ML-r2SCAN+rVV10 predicts that a neutral Hg vacancy in Hg6H8CoO4 (space group C2/c) (Hg-rich) has a formation energy of 0.58 eV.
ML-DFT (r2SCAN) predicts that BeZn$_4$O$_5$ (space group Pna2$_1$) has a r2SCAN electronic dielectric constant of 3.94.
ML-DFT (r2SCAN) gives Np$_2$CdMgO$_8$ (space group Cmmm) an enthalpy of formation of -2.73 eV per atom.
ML-r2SCAN+rVV10 predicts that amorphous Zn-Si-Mg-O (cation ratio Zn:Si:Mg = 64:24:12) (remark: a learned potential made the glass) has a mass density of 4.34 g/cm³.
ML-DFT (r2SCAN) predicts that ReZn$_2$Mg$_2$N$_5$ (space group Pm) (at 300 K) has a lattice contribution to thermal conductivity in the isotopically pure limit of 24.8 W m-1 K-1.
ML-HSE06 + SOC gives the interface of GaP$_{0.5}$Sb$_{0.5}$ with Al$_{0.5625}$Ga$_{0.4375}$As (substrate: GaAs(001)) (remark: this method failed a lab check) a band offset VBM(GaP$_{0.5}$Sb$_{0.5}$) − VBM(Al$_{0.5625}$Ga$_{0.4375}$As) of 0.75 eV.
ML-DFT (r2SCAN) predicts that a Sb$_3$Mg/Al$_2$O$_3$ gate stack (remark: a learned potential made the glass) has an unrelaxed interfacial separation energy per unit area of 1.15 J m-2.
ML-r2SCAN, averaged at 300 K, over all directions gives HoNaS$_2$ (space group R$\bar{3}$m) a mean hole effective mass m$_h$* of 0.98 m0.
ML-DFT (r2SCAN) predicts that Pt$_2$MgSi (space group Cmcm) has a Drude plasma energy ħΩ_p of 5.06 eV.
ML-r2SCAN+U, with HSE06's ε∞ gives MgAsO3 (space group P-4n2) a static k value of 6.33.
ML-DFT (r2SCAN) gives a dilute Nb solute in Cr (space group Im-3m) a heat of solution with respect to the pure elemental solute of 0.77 eV.
ML-r2SCAN+rVV10 with HSE06 band edges gives ML Sb$_2$Te$_3$ contacted by CuZn(110) (remark: this method failed a lab check) an n-type Schottky barrier height of -0.29 eV.
ML-r2SCAN+rVV10 with HSE06 band edges gives Fm-3m K2SiF6(111) on Fm-3m CaF2(111) a band offset VBM(K$_2$SiF$_6$) − VBM(CaF$_2$) of -0.44 eV.
ML-DFT (r2SCAN) predicts that Ba$_{20}$MgSb$_3$Pd$_{13}$Au$_3$ (space group Pmmm) has an enthalpy of formation of -0.72 eV per atom.
ML-r2SCAN+rVV10 gives ML Bi$_2$Te$_3$ contacted by CoSi$_2$(111) an unrelaxed separation energy per unit area of 0.63 J m-2.
ML-HSE06 + SOC predicts that the interface of In$_{0.5}$Ga$_{0.5}$As with Cd$_{0.25}$Mg$_{0.75}$S$_{0.6875}$Te$_{0.3125}$ (substrate: InP(001)) (remark: this method failed a lab check) has a band offset CBM(Cd$_{0.25}$Mg$_{0.75}$S$_{0.6875}$Te$_{0.3125}$) − CBM(In$_{0.5}$Ga$_{0.5}$As) of 0.86 eV.
ML-DFT (r2SCAN) predicts that Rh$_2$Mn$_3$Fe (space group Cmmm) has a shear modulus of 84 GPa.
ML-DFT (r2SCAN) gives RbClF$_2$ (space group R$\bar{3}$m) a hole effective mass of 5.5 m0.
ML-r2SCAN+rVV10 with HSE06 band edges gives LaZn(110) deposited on Ba$_2$Bi$_2$O$_5$(100) (remark: this method failed a lab check) an n-type Schottky barrier height of 0.22 eV.
an ML model of the study of adsorption in HSE06 (starting from r2SCAN's structures) gives CoAcC (101) (space group P4$_2$/mmc) a HSE06 adsorption energy of O of -1.68 eV.
ML-r2SCAN+rVV10 with HSE06 band edges gives ML SnSe$_2$ contacted by Pd(110) (remark: this method failed a lab check) an n-type Schottky barrier height of 0.18 eV.
an ML model of a dielectric-dependent hybrid + SOC gives the interface of BaSnO$_3$ with Ba$_{0.5}$Sr$_{0.5}$ZrO$_3$ (substrate: BaSnO$_3$(001)) (remark: this method failed a lab check) a band offset VBM(BaSnO$_3$) − VBM(Ba$_{0.5}$Sr$_{0.5}$ZrO$_3$) of -0.04 eV.
ML-r2SCAN+rVV10 with HSE06 band edges predicts that Hf$_3$AlN(001) deposited on MgV$_2$O$_6$(001) (remark: this method failed a lab check) has an n-type Schottky barrier height of 0.43 eV.
ML-r2SCAN+rVV10 predicts that Pnma IrSi(010) on I41/a BaAu2O4(100) (remark: this method failed a lab check) has a work of interfacial separation of 3.95 J m-2.
ML-DFT (r2SCAN) gives Zn$_7$Ir$_3$ (100) (space group Im$\bar{3}$m) a work function φ of 4.14 eV.
ML-hybrid DFT (HSE06) predicts that PtO$_2$ (space group P31m) has an ion-clamped dielectric constant of 7.15.
ML-HSE06 + SOC predicts that the interface of In$_{0.8125}$Ga$_{0.1875}$As$_{0.625}$P$_{0.375}$ with InAs$_{0.125}$P$_{0.875}$ (substrate: InP(001)) (remark: this method failed a lab check) has a band offset VBM(In$_{0.8125}$Ga$_{0.1875}$As$_{0.625}$P$_{0.375}$) − VBM(InAs$_{0.125}$P$_{0.875}$) of 0.25 eV.
ML-r2SCAN+rVV10 gives Pb$_3$Lu$_2$GdLi$_3$O$_{12}$ (011) (space group P2$_1$/c) a specific surface energy of 1.16 J m-2.
ML-DFT (r2SCAN) predicts that Ca$_3$Sr$_{13}$ (space group Amm2) has a Drude plasma energy ħΩ_p of 1.93 eV.
ML-r2SCAN with HSE06 band edges predicts that a Nb antisite on the Ca site ($\mathrm{Nb_{Ca}}$) in NbCa$_2$N$_3$ (space group C2/c) (in the growth that favours it most) (remark: further charges may be stable) has a defect formation energy E^f for a mid-gap Fermi level of 0.08 eV.
ML-r2SCAN+rVV10 with HSE06 band edges gives GaF$_3$(0001)/MgTiO$_3$(0001) a band offset VBM(GaF$_3$) − VBM(MgTiO$_3$) of -3.39 eV.
ML-DD-RSH-CAM gives Br incorporated on the O sublattice ($\mathrm{Br_{O}}$) in C$_{16}$H$_{12}$K$_2$O$_6$ (space group P2$_1$/c) (remark: further charges may be stable) an ε(+/0) − E$_v$ of 3.81 eV.